Properties predicted by machine learning:

Task: estimate the ML-r²SCAN with HSE06 band edges result for Tm vacancy in TmHO [P-43m] (in the growth that favours it most) (remark: further charges may be stable).
Answer: formation energy for EF in the middle of the band gap 3.40 eV

Task: estimate the ML-r²SCAN with HSE06 band edges result for F on S's site in IrSiS [P21/c] (in the growth that favours it most) (remark: further charges may be stable).
Answer: formation energy for EF in the middle of the band gap 2.33 eV

Q: What does an ML model of the study of a defect (r²SCAN, against HSE06's band edges) give for Ga on Al's site in Al8SbAs7 [F-43m] (remark: further charges may be stable)?
A: The defect formation enthalpy at mid-gap EF under the growth conditions most favourable to the defect is 0.02 eV.

Q: What does an ML model of the study of a defect (r²SCAN, against HSE06's band edges) give for an Au interstitial defect (Au_{i}) in Ga3Ni4B5O16 [R32] (remark: further charges may be stable)?
A: The defect formation enthalpy at mid-gap EF under the growth conditions most favourable to the defect is 6.27 eV.

Q: What does ML-r²SCAN+rVV10 with HSE06 band edges give for a Cr substitutional on Nb (Cr_{Nb}) in NbK3Se4 [Pnma] (in the growth environment that most promotes this defect) (remark: further charges may be stable)?
A: The formation energy for EF in the middle of the band gap is 0.32 eV.

Task: estimate the ML model of the study of a defect (r²SCAN+rVV10, against HSE06's band edges) result for Pb on Tl's site in Tl2MgGeSe4 [R3] (remark: further charges may be stable).
Answer: defect formation enthalpy at mid-gap EF under the growth conditions most favourable to the defect 0.47 eV

Task: estimate the ML-r²SCAN with HSE06 band edges result for interstitial Ga in Ba3Ga2Sb4 [C2/c] (in the growth that favours it most) (remark: further charges may be stable).
Answer: formation energy for EF in the middle of the band gap 1.35 eV

Q: What does ML-r²SCAN+rVV10 with HSE06 band edges give for a vacancy on the Al sublattice (V_{Al}) in In7Al7Sb3As11 [R-3] (in the growth environment that most promotes this defect) (remark: further charges may be stable)?
A: The formation energy for EF in the middle of the band gap is 2.16 eV.

Q: What does ML-r²SCAN with HSE06 band edges give for Ta on Si's site in Cu2SiS3 [Cmc21] (in the growth that favours it most) (remark: further charges may be stable)?
A: The formation energy for EF in the middle of the band gap is 2.06 eV.

Task: estimate the ML model of the study of a defect (r²SCAN, against HSE06's band edges) result for a H interstitial defect (H_{i}) in columbite-type zinc metavanadate (remark: further charges may be stable).
Answer: defect formation enthalpy at mid-gap EF under the growth conditions most favourable to the defect -0.39 eV

Task: estimate the ML model of the study of a defect (r²SCAN, against HSE06's band edges, with one trapped carrier's self-interaction removed) result for a H interstitial defect (H_{i}) in NbSnO4 [Cm] (remark: further charges may be stable).
Answer: defect formation enthalpy at mid-gap EF under the growth conditions most favourable to the defect 0.55 eV

Q: What does ML-r²SCAN with HSE06 band edges give for a vacancy on the Cd sublattice (V_{Cd}) in barium cadmium niobate [P-3m1] (in the growth environment that most promotes this defect) (remark: further charges may be stable)?
A: The formation energy for EF in the middle of the band gap is 0.37 eV.

Q: What does ML-r²SCAN with HSE06 band edges give for C on As's site in MgAs2 [I4122] (in the growth that favours it most) (remark: further charges may be stable)?
A: The formation energy for EF in the middle of the band gap is 3.29 eV.

Q: What does an ML model of the study of a defect (r²SCAN, against HSE06's band edges, with one trapped carrier's self-interaction removed) give for a Pt substitutional on Al (Pt_{Al}) in Al2CS [I-42d] (remark: further charges may be stable)?
A: The defect formation enthalpy at mid-gap EF under the growth conditions most favourable to the defect is 4.51 eV.

Q: What does an ML model of the study of a defect (r²SCAN+rVV10, against HSE06's band edges, with one trapped carrier's self-interaction removed) give for an Ag substitutional on Cd (Ag_{Cd}) in Cd3Cs2TeS3 [Pna21] (remark: further charges may be stable)?
A: The defect formation enthalpy at mid-gap EF under the growth conditions most favourable to the defect is 0.33 eV.

Task: estimate the ML-r²SCAN+rVV10 with HSE06 band edges result for a Nb substitutional on Zr (Nb_{Zr}) in zirconium tetrafluoride [I4/mmm] (in the growth environment that most promotes this defect) (remark: further charges may be stable).
Answer: formation energy for EF in the middle of the band gap -0.23 eV

Task: estimate the ML-r²SCAN+rVV10 with HSE06 band edges result for a Nd substitutional on Dy (Nd_{Dy}) in DyNaTe2 [R-3m] (in the growth environment that most promotes this defect) (remark: further charges may be stable).
Answer: formation energy for EF in the middle of the band gap 0.00 eV

Task: estimate the ML-r²SCAN with HSE06 band edges result for In on Cd's site in CdZnGe2P4 [I-4] (in the growth that favours it most) (remark: further charges may be stable).
Answer: formation energy for EF in the middle of the band gap 0.18 eV

Q: What does ML-r²SCAN with HSE06 band edges give for Be on Sn's site in BeSnP2 [I-42d] (in the growth that favours it most) (remark: further charges may be stable)?
A: The formation energy for EF in the middle of the band gap is 0.96 eV.

Q: What does an ML model of the study of a defect (r²SCAN, against HSE06's band edges) give for a F substitutional on O (F_{O}) in carbon dioxide [Pm-3m] (remark: further charges may be stable)?
A: The defect formation enthalpy at mid-gap EF under the growth conditions most favourable to the defect is 2.22 eV.

Task: estimate the ML-r²SCAN with HSE06 band edges result for a N substitutional on O (N_{O}) in Bi2S4O11 [P21/c] (in the growth environment that most promotes this defect) (remark: further charges may be stable).
Answer: formation energy for EF in the middle of the band gap 2.56 eV

Q: What does an ML model of the study of a defect (r²SCAN+rVV10, against HSE06's band edges) give for a Cl substitutional on Se (Cl_{Se}) in Ga2InAg3Se6 [I-4] (remark: further charges may be stable)?
A: The defect formation enthalpy at mid-gap EF under the growth conditions most favourable to the defect is 0.69 eV.

Task: estimate the ML-r²SCAN+rVV10 with HSE06 band edges result for Fe vacancy in CdFeSe2 [P3m1] (in the growth that favours it most) (remark: further charges may be stable).
Answer: formation energy for EF in the middle of the band gap 0.62 eV

Q: What does ML-r²SCAN with HSE06 band edges give for interstitial F (F_{i}) in aluminum fluoride [R-3c] (in the growth environment that most promotes this defect) (remark: further charges may be stable)?
A: The formation energy for EF in the middle of the band gap is 2.11 eV.